Machine-learning estimates, not calculations

- diamond-cubic Ge [Fd-3m], Sb on Ge's site next to interstitial Mn: surrogate HSE binding energy (neutral defects, positive means attraction) 0.16 eV
- sinoite (disilicon dinitride oxide), Al-for-Si substitution paired with a Ti-for-Si substitution (Al_Si–Ti_Si): ML-HSE binding energy (Al_Si^-1 + Ti_Si^0 → (Al_Si–Ti_Si)^-1, positive means attraction) 0.13 eV
- monoclinic zirconium(IV) oxide, Ba-for-Zr substitution paired with a Li interstitial defect (Ba_Zr–Li_i): ML-HSE binding energy (Ba_Zr^-2 + Li_i^+1 → (Ba_Zr–Li_i)^-1, positive means attraction) 0.64 eV
- elemental silicon (Si), Ni substitutional paired with a Sb substitutional (Ni_Si–Sb_Si): surrogate HSE binding energy (Fermi energy at mid-gap, positive means attraction) 0.38 eV
- h-BN [P63/mmc], Na on B's site next to Re on B's site: ML-estimated HSE binding energy (neutral defects, positive means attraction) 4.75 eV
- beta-gallium sesquioxide, Ti-for-Ga substitution paired with the Ga self-interstitial (Ti_Ga–Ga_i): ML-estimated HSE binding energy (Fermi level at the host's own trapped hole's level, positive means attraction) -0.92 eV
- ordered Hf0.5Zr0.5O2 [Pc, No. 7], Mg-for-Zr substitution paired with a P-for-O substitution (Mg_Zr–P_O), atomically ordered alloy: ML-HSE binding energy (neutral defects, positive means attraction) 4.56 eV
- magnesium monoxide (MgO), Cl-for-O substitution paired with a Ni-for-Mg substitution (Cl_O–Ni_Mg): ML-predicted HSE binding energy (Cl_O^+1 + Ni_Mg^-1 → (Cl_O–Ni_Mg)^0, positive means attraction) 1.15 eV
- monoclinic hafnium(IV) oxide [P2_1/c, No. 14], Ta-for-Hf substitution paired with a Co interstitial defect (Ta_Hf–Co_i): surrogate HSE binding energy (Ta_Hf^+1 + Co_i^+2 → (Ta_Hf–Co_i)^+3, positive means attraction) -0.46 eV
- 3C-carborundum, Al-for-Si substitution paired with a Fe-for-C substitution (Al_Si–Fe_C): ML-estimated HSE binding energy (Fermi energy at the conduction band edge, positive means attraction) 0.16 eV
- zinc-blende ZnSe [F-43m], Be on Zn's site next to Hf on Zn's site: ML-predicted HSE binding energy (Be_Zn^0 + Hf_Zn^+1 → (Be_Zn–Hf_Zn)^+1, positive means attraction) 0.14 eV
- gallium monophosphide (GaP), Zn-for-Ga substitution paired with a F interstitial defect (Zn_Ga–F_i): ML-HSE binding energy (Zn_Ga^-1 + F_i^+1 → (Zn_Ga–F_i)^0, positive means attraction) 0.58 eV
- alpha-quartz silicon(IV) oxide [P3_221, No. 154], B-for-Si substitution paired with a Te-for-O substitution (B_Si–Te_O): estimated HSE binding energy (B_Si^+1 + Te_O^+2 → (B_Si–Te_O)^+3, positive means attraction) 4.02 eV
- 2H-moly disulfide, F-for-S substitution paired with a Li interstitial defect (F_S–Li_i): ML-predicted HSE binding energy (F_S^-1 + Li_i^+1 → (F_S–Li_i)^0, positive means attraction) 0.72 eV
- wurtzite GaN [P63mc], Fe on Ga's site next to interstitial Co: surrogate HSE binding energy (neutral defects, positive means attraction) 1.52 eV
- θ-aluminum(III) oxide [C2/m, No. 12], C-for-O substitution paired with an Al-site vacancy (C_O–V_Al): ML-predicted HSE binding energy (Fermi energy at the valence band edge, positive means attraction) 6.64 eV
- hexagonal lanthanum sesquioxide, As-for-La substitution paired with a La-site vacancy (As_La–V_La): ML-predicted HSE binding energy (As_La^-2 + V_La^-3 → (As_La–V_La)^-5, positive means attraction) -0.33 eV
- zinc-blende CdTe [F-43m], Si on Cd's site next to Sr on Cd's site: estimated HSE binding energy (neutral defects, positive means attraction) 0.27 eV
- InGaZnO4 [P2/m], vacancy of Zn next to interstitial Co, an ordered alloy: ML-HSE binding energy (neutral defects, positive means attraction) 5.9 eV
- rutile (titanium(IV) oxide), Nb-for-Ti substitution paired with a Sc-for-Ti substitution (Nb_Ti–Sc_Ti): ML-predicted HSE binding energy (neutral defects, positive means attraction) 2.9 eV
- zircon (ZrSiO4), N-for-O substitution paired with a Sb-for-Zr substitution (N_O–Sb_Zr): ML-predicted HSE binding energy (Fermi energy at mid-gap, positive means attraction) 1.09 eV
- ZnTe [F-43m], Cu on Zn's site next to Y on Zn's site: surrogate HSE binding energy (Cu_Zn^-1 + Y_Zn^+1 → (Cu_Zn–Y_Zn)^0, positive means attraction) 0.4 eV
- carbon (C) [Fd-3m, No. 227], Li interstitial defect paired with a vanadium interstitial defect: estimated HSE binding energy (Fermi energy at mid-gap, positive means attraction) 0.79 eV
- 2H-tungsten(IV) selenide [P6_3/mmc, No. 194], C interstitial defect paired with a F interstitial defect (C_i–F_i): surrogate HSE binding energy (C_i^0 + F_i^-1 → (C_i–F_i)^-1, positive means attraction) 0.55 eV
- 2H-tungsten(IV) sulfide, Cl-for-S substitution paired with a W-site vacancy (Cl_S–V_W): ML-estimated HSE binding energy (Cl_S^+1 + V_W^-1 → (Cl_S–V_W)^0, positive means attraction) 1.78 eV
- zinc-blende GaAs [F-43m], As on Ga's site next to Y on Ga's site: ML-estimated HSE binding energy (neutral defects, positive means attraction) 0.2 eV
- hafnium(IV) silicate (HfSiO4) [I4_1/amd, No. 141], Al-for-Si substitution paired with a Zr-for-Si substitution (Al_Si–Zr_Si): estimated HSE binding energy (Al_Si^-1 + Zr_Si^-2 → (Al_Si–Zr_Si)^-3, positive means attraction) -0.46 eV
- zinc-blende SiGe [F-43m], Be on Si's site next to a vacancy of Ge, an ordered alloy: ML-predicted HSE binding energy (neutral defects, positive means attraction) 1.14 eV
- wurtzite ZnO [P63mc], P on Zn's site next to S on O's site: ML-HSE binding energy (neutral defects, positive means attraction) 0.29 eV